Estimates, from a fitted model

# ML-estimated ΔH_f [eV per atom]; ML-estimated total thermal conductivity [W m⁻¹ K⁻¹]; ML-estimated bulk modulus B [GPa]; ML-estimated melting point T_m [K]; ML-estimated volume per atom [Å³]
selenium(II) chloride (SeCl2), -0.34 1.40 9.8 349 28.8
potassium thulium oxide (KTmO2), -3.1 5.5 88 2209 15.56
hexagonal intermetallic Hg3Pd (P63/mmc), -0.16 45.2 75 670 19.79
Ge0.74V0.2016Nb0.0084O2, -2.0 4.10 75 1299 12.42
CsOPt, -0.9 1.61 44.2 1192 24.4
Co3Ni7Rh2Pb, -0.03 37.9 186 1398 12.27
Ba4NaP3O12, -3.2 1.55 75 1715 14.74
potassium ruthenium fluoride (K2RuF6), -2.6 1.60 28.5 881 14.97